Neural-network predictions for materials that may not exist

Sc$_{8}$SbSe$_{4}$O$_{3}$ (R-3m) was studied in ML-r2SCAN+rVV10, where its ε″ (interband, 3 eV) equals 5.44.